Surrogate-model predictions

- film of Li₂PdO₂(011) (Immm) on BaZnOS(001) (Cmcm): estimated r2SCAN+rVV10 work of separation 0.4 J/m²
- film of SrPd₅(101̄0) (P6/mmm) on CuAu(110) (P4/mmm): estimated r2SCAN+rVV10 work of separation 2.9 J/m²
- P4/mmm NbIr(100) on Pm-3m TaIr3(110): estimated r2SCAN+rVV10 work of separation 7.2 J/m²
- film of KBr(100) (Fm3̄m) on BaZrO₃(100) (Pm3̄m): estimated r2SCAN+rVV10 work of separation 0.4 J/m²